film of Pm-3m MgAu(110) on Fd-3m LaMg₂(100) / ML-r2SCAN+rVV10 / d_min (film–substrate): 2.76 Å
P63/mmc Ti(0001) on P3221 SiO2(10-10) / ML-r2SCAN+rVV10 / d_min (film–substrate): 2.03 Å
film of I4/mmm Ba₂PbO₄(112) on I4/mcm Ta₂Ni(110), coincidence cell 4 / ML-r2SCAN+rVV10 / d_min (film–substrate): 1.92 Å
film of Fd-3m Si(111) on R-3m CuAlO₂(01-12) / ML-r2SCAN+rVV10 / d_min (film–substrate): 1.73 Å